These calculated values have been blurred a little, so none is exact

HfO2 [Pca21], Al on Hf's site next to Ta on Hf's site by approximate HSE06 => double donor level (2+/1+) above Ev 0.44 eV
beta-Ga2O3 [C2/m], N on O's site by approximate HSE06 => double donor level (2+/1+) above Ev 0.89 eV
cubic cadmium(II) telluride, vacancy–P defect pair (V_Cd–P_Te) by approximate HSE06 (remark: P_Te–v_Cd(+3) can rearrange into a lower defect; the host may rearrange around P_Te–v_Cd(+1); P_Te–v_Cd can rearrange into a lower defect) => transition level (3+/1+) above Ev 0.35 eV
beta-trisilicon tetranitride [P6_3/m], Ti–Mg defect pair (Ti_Si–Mg_Si) by approximate HSE06 => double acceptor level (1−/2−) above Ev 1.39 eV
hexagonal gallium mononitride, Ca–As defect pair (Ca_Ga–As_N) by approximate HSE06 (remark: As_N–Ca_Ga can rearrange into a lower defect) => acceptor level (0/1−) above Ev 1.83 eV
A-lanthanum sesquioxide, H at an interstitial site by approximate HSE06 => transition level (1+/1−) above Ev 3.58 eV
corundum (aluminum(III) oxide), vacancy–C defect pair (V_O–C_Al) by approximate HSE06 (remark: C_Al–v_O(+3) may not be converged; C_Al–v_O can rearrange into a lower defect) => transition level (3+/1+) above Ev 3.16 eV
rhombohedral LaAlO3 [R-3c], Mg on Al's site next to N on O's site by approximate HSE06 (remark: Mg_Al–N_O(+1) has rearranged away from the named sites; the host may rearrange around Mg_Al–N_O(+1)) => transition level (1+/1−) above Ev 1.73 eV
Si2N2O [Cmc21], O on N's site next to a vacancy of N by approximate HSE06 => transition level (2+/0) above Ev 1.86 eV
wurtzite aluminium nitride [P6_3mc], Li–Ge defect pair (Li_Al–Ge_Al) by approximate HSE06 => acceptor level (0/1−) above Ev 2.04 eV
alpha-quartz silicon(IV) oxide, Sn–C defect pair (Sn_Si–C_Si) by approximate HSE06 => donor level (1+/0) above Ev 0.7 eV
monoclinic hafnium zirconate (HfZrO4) [Pc], Ta–F defect pair (Ta_Hf–F_O), an ordered alloy by approximate HSE06 => double donor level (2+/1+) above Ev 4.66 eV
2H-moly disulfide, Nb–F defect pair (Nb_Mo–F_S) by approximate HSE06 => acceptor level (0/1−) above Ev 1 eV
3C-carborundum, vacancy–vacancy defect pair (V_C–V_C) by approximate HSE06 => double donor level (2+/1+) above Ev 1.88 eV
tetragonal zirconium(IV) silicate (ZrSiO4) [I4_1/amd], Y–Y defect pair (Y_Zr–Y_Zr) by approximate HSE06 => double acceptor level (1−/2−) above Ev 0.45 eV
wurtzite zinc monoxide [P6_3mc], vacancy–Si defect pair (V_Zn–Si_Zn) by approximate HSE06 => double donor level (2+/1+) above Ev -0.02 eV
zircon-type hafnium(IV) silicate, P–Al defect pair (P_Si–Al_Si) by approximate HSE06 => donor level (1+/0) above Ev 0.13 eV
cubic diamond (carbon), O–Al defect pair (O_C–Al_C) by approximate HSE06 (remark: Al_C–O_C(-3) may not be converged; at or just beyond a band edge in HSE06) => triple acceptor level (2−/3−) above Ev 5.02 eV
monoclinic zirconium(IV) oxide [P2_1/c], Ge at the Zr position by approximate HSE06 => donor level (1+/0) above Ev 0.9 eV
diamond cubic elemental silicon, H–Pt defect pair (H_i–Pt_Si) by approximate HSE06 => donor level (1+/0) above Ev 0.27 eV
cubic calcium difluoride (CaF2) [Fm-3m], Ca vacancy by approximate HSE06 (remark: the host may rearrange around v_Ca(+1); a lower state of v_Ca(+1) may be missing; the host may rearrange around v_Ca(0)) => donor level (1+/0) above Ev 1.3 eV
hexagonal germanium(IV) oxide, Y–P defect pair (Y_Ge–P_Ge) by approximate HSE06 (remark: the host may rearrange around P_Ge–Y_Ge(+2)) => double donor level (2+/1+) above Ev 0.57 eV
cubic Sc2O3 [Ia-3], Zr on Sc's site next to a vacancy of O by approximate HSE06 => triple donor level (3+/2+) above Ev 2.43 eV
cubic zinc monoselenide, Li–Li defect pair (Li_Zn–Li_Zn) by approximate HSE06 => transition level (0/2−) above Ev 0.57 eV